{"compound": "rhombohedral BaPdRh₂ (0001) surface", "space_group": "R3̄m, No. 166", "method": "ML-r2SCAN", "surface energy γ [J m-2]": 0.82}
{"compound": "HfCuAs2", "space_group": "P4/nmm", "system": "(100) surface", "method": "ML-RPBE", "RPBE adsorption energy of CH₃ [eV]": 0.35}
{"compound": "triclinic Rb₂SiN₄O₁₃", "space_group": "P1̄, No. 2", "method": "ML-r2SCAN", "shear modulus of elasticity [GPa]": 7.4}
{"compound": "orthorhombic BaY₂O₄", "space_group": "Pnma, No. 62", "method": "ML-r²SCAN, quasi-harmonic to first order", "r2SCAN-calculated average linear thermal expansivity at room temperature [ppm/K]": 9.7}